## Hg2MgSiS4 (Pmn21, No. 31)
ML-r²SCAN results
largest shear component of the piezoelectric strain tensor: 20.0 pC/N